Machine-learning estimates, not calculations

{"formula": "film of Sr(001) on monazite-structured LaPO4(001)", "xc": "ML-estimated r2SCAN+rVV10", "remark": "this method failed a lab check: a work of adhesion's change between two substrates", "work of separation [J/m2]": 0.86}
{"formula": "Im-3m Nb(110) on I4/m Nb5Se4(100)", "xc": "ML-estimated r2SCAN+rVV10", "work of separation [J/m2]": 1.91}
{"formula": "R-3m As(0001) on top of Cc Cu2SiSe3(010)", "xc": "ML-estimated r2SCAN+rVV10", "remark": "this method failed a lab check: work of separation", "work of separation [J/m2]": 0.27}
{"formula": "film of Ni(001) on Hf-ended aluminium diboride-structured HfB2(0001)", "xc": "ML-estimated r2SCAN+rVV10", "remark": "this method has passed no lab check, and failed one on pairs that react", "work of separation [J/m2]": 5.41}
{"formula": "film of Li(110) on SrO-ended cubic perovskite-structured SrTiO3(001)", "xc": "ML-estimated r2SCAN+rVV10", "remark": "this method failed a lab check: a work of adhesion's change between two substrates", "work of separation [J/m2]": 0.92}
{"formula": "P6_3/mmc V2AlC(0001) on top of P-62m SrAs(10-10)", "xc": "ML-estimated r2SCAN+rVV10", "remark": "this method failed a lab check: work of separation", "work of separation [J/m2]": 2.67}
{"formula": "Im-3m Nb(110) on top of P4/nmm BiOCl(001)", "xc": "ML-estimated r2SCAN+rVV10", "remark": "this method failed a lab check: work of separation", "work of separation [J/m2]": 0.92}
{"formula": "P4_2/mnm TaO2(101) on top of Fd-3m SrPd2(111)", "xc": "ML-estimated r2SCAN+rVV10", "work of separation [J/m2]": 2.1}
{"formula": "I4/mmm MoSi2(001) on top of Fm-3m Li2O(111)", "xc": "ML-estimated r2SCAN+rVV10", "remark": "this method failed a lab check: work of separation", "work of separation [J/m2]": 0.54}
{"formula": "P4/mmm TiAlN2(001) [rock salt (100)] on top of Fdd2 Sr3As4(110)", "xc": "ML-estimated r2SCAN+rVV10", "remark": "this method failed a lab check: work of separation", "work of separation [J/m2]": 0.97}
{"formula": "P-3c1 Mg4Ta2O9(0001) on top of R-3c Ga2O3(0001)", "xc": "ML-estimated r2SCAN+rVV10", "work of separation [J/m2]": 2.56}
{"formula": "I4/mcm CoSn2(110) on top of Fm-3m Li2Te(111)", "xc": "ML-estimated r2SCAN+rVV10", "remark": "this method failed a lab check: work of separation", "work of separation [J/m2]": 0.53}
{"formula": "Cmcm YSi(001) on Fm-3m NaCl(110)", "xc": "ML-estimated r2SCAN+rVV10", "remark": "this method failed a lab check: work of separation", "work of separation [J/m2]": 0.66}
{"formula": "Pnnm Pd2B(010) on top of P-3m1 Co2AlSi2(0001)", "xc": "ML-estimated r2SCAN+rVV10", "work of separation [J/m2]": 2.57}
{"formula": "P21/m TaSe3(001) on Pnma Sr3SiO(100)", "xc": "ML-estimated r2SCAN+rVV10", "remark": "this method failed a lab check: work of separation", "work of separation [J/m2]": 1.47}
{"formula": "Pnnm RuP2(101) on top of Pna2_1 BiInO3(110)", "xc": "ML-estimated r2SCAN+rVV10", "work of separation [J/m2]": 1.31}